Surrogate-model predictions

With estimated DFT-HSE06, we obtain for Nb_Ge-Te_O in hexagonal germanium(IV) oxide (remark: shallow levels aren't counted) an E(+/0) - E_VBM of 4.42 eV.

Calculations on Ga on N's site next to interstitial H in wurtzite GaN (space group P63mc) with surrogate DFT-HSE06 yield a pairing energy for Fermi energy at mid-gap (positive if bound) of 0.7 eV.

Calculations on As_O-Zn_Al in sapphire (aluminum(III) oxide) with estimated DFT-HSE06 (remark: shallow levels aren't counted) yield an E(−/2−) - E_VBM of 4.3 eV.

Calculations on vanadium migration by the interstitial mechanism in SiC (space group F-43m) (3C, charge +2) with estimated DFT-r2SCAN yield a migration barrier of 2.77 eV.

Calculations on Na_Cu-H_i in cuprite (red copper oxide) with ML-estimated DFT-HSE06 yield a pairing energy for Na_Cu[0] + H_i[−] -> (Na_Cu-H_i)[−] (positive if bound) of 0.24 eV.

With ML-DFT-HSE06, we obtain for Br on O's site next to Fe on Hf's site in HfO2 (space group Pca21) (remark: shallow levels aren't counted) an E(3+/2+) - E_VBM of 0.58 eV.

With estimated DFT-HSE06, we obtain for N_O-Re_Hf in ordered Hf0.5Zr0.5O2 (space group Pc) (alloy in an ordered configuration) (remark: shallow levels aren't counted) an E(+/0) - E_VBM of 3.24 eV.

Calculations on vanadium migration by the interstitial mechanism in GaAs (space group F-43m) (zinc-blende, charge +1) with ML-DFT-r2SCAN yield a migration barrier of 1.02 eV.

With ML-DFT-HSE06, we obtain for v_N-v_N in wurtzite aluminium nitride a pairing energy for v_N[−] + v_N[−] -> (v_N-v_N)[2−] (positive if bound) of 0.97 eV.

Calculations on Al_Si-v_Si in elemental silicon-I with ML-DFT-HSE06 yield a pairing energy for Al_Si[−] + v_Si[2+] -> (Al_Si-v_Si)[+] (positive if bound) of 1.73 eV.

Calculations on C_O-Na_i in hexagonal lanthanum sesquioxide (space group P-3m1) with ML-estimated DFT-HSE06 yield a pairing energy for C_O[−] + Na_i[+] -> (C_O-Na_i)[0] (positive if bound) of 0.35 eV.

With surrogate DFT-HSE06, we obtain for Sn on C's site next to interstitial Li in C (space group Fd-3m) a pairing energy for Sn_C[0] + Li_i[−] -> (Sn_C-Li_i)[−] (positive if bound) of 2.39 eV.

With ML-DFT-r2SCAN, we obtain for Ta migration by the interstitial mechanism in ZnS (space group F-43m) (zinc-blende, charge +2) a migration barrier of 1.11 eV.

With ML-estimated DFT-HSE06, we obtain for a pair made of substitutional lithium on the zinc site and vanadium at an interstitial site in wurtzite zinc monoxide (space group P6_3mc) a pairing energy for Li_Zn[−] + vanadium_i[2+] -> (Li_Zn-vanadium_i)[+] (positive if bound) of 1.61 eV.

With ML-predicted DFT-HSE06, we obtain for Re_Si-Li_i in sinoite (disilicon dinitride oxide) (remark: shallow levels aren't counted) an E(−/2−) - E_VBM of 5.5 eV.

Calculations on Ga on Zn's site next to Ti on Zn's site in zinc-blende ZnSe (space group F-43m) with ML-DFT-HSE06 yield a pairing energy for neutral pair from neutral constituents (positive if bound) of 0.16 eV.